Estimates for ideal, clean interfaces

{"formula": "Bi2Ir2O7(100) on cubic ZnS(100)", "xc": "ML-predicted r2SCAN+rVV10", "remark": "this method failed a lab check: work of separation", "work of separation [J/m²]": 1.9}
{"formula": "Cr5B3(101) on VRh3(110)", "xc": "ML-predicted r2SCAN+rVV10", "work of separation [J/m²]": 5.4}
{"formula": "SrTl(111) on AlPO4(0001)", "xc": "ML-predicted r2SCAN+rVV10", "remark": "this method failed a lab check: work of separation", "work of separation [J/m²]": 1.8}
{"formula": "Pnma YAlO3(110) on R-3c CaCO3(0001)", "xc": "ML-predicted r2SCAN+rVV10", "work of separation [J/m²]": 1.8}
{"formula": "Fd-3m SrPd2(100) on I-42d CuInTe2(001)", "xc": "ML-predicted r2SCAN+rVV10", "remark": "this method failed a lab check: work of separation", "work of separation [J/m²]": 2.1}
{"formula": "I-4 Cu2ZnGeTe4(100) on P6/mmm Li3N(11-20)", "xc": "ML-predicted r2SCAN+rVV10", "work of separation [J/m²]": 1.4}
{"formula": "Fm-3m Al(100) on Pnma Sr3SiO(010)", "xc": "ML-predicted r2SCAN+rVV10", "remark": "this method failed a lab check: work of separation", "work of separation [J/m²]": 1.2}
{"formula": "Fd-3m MgRh2O4(110) on F-43m AlSb(110)", "xc": "ML-predicted r2SCAN+rVV10", "work of separation [J/m²]": 2.8}
{"formula": "IrGe4(0001) on Pd(111)", "xc": "ML-predicted r2SCAN+rVV10", "work of separation [J/m²]": 3.4}
{"formula": "LaPd3(111) on SrS(100)", "xc": "ML-predicted r2SCAN+rVV10", "remark": "this method failed a lab check: work of separation", "work of separation [J/m²]": 0.9}
{"formula": "I4/mmm Y2BiO2(103) on I4/mmm Pt2Si(100)", "xc": "ML-predicted r2SCAN+rVV10", "work of separation [J/m²]": 1.8}
{"formula": "cubic C(100) on ferroelectric orthorhombic ZrO2(100)", "xc": "ML-predicted r2SCAN+rVV10", "work of separation [J/m²]": 2.7}
{"formula": "Sr4P2O(001) on NaTmS2(10-14)", "xc": "ML-predicted r2SCAN+rVV10", "work of separation [J/m²]": 0.9}
{"formula": "NiSb2(010) on Hf(0001)", "xc": "ML-predicted r2SCAN+rVV10", "work of separation [J/m²]": 2.6}
{"formula": "TiRu(111) on NiB(110)", "xc": "ML-predicted r2SCAN+rVV10", "work of separation [J/m²]": 4.8}
{"formula": "Ag(100) on Cr(110)", "xc": "ML-predicted r2SCAN+rVV10", "work of separation [J/m²]": 3}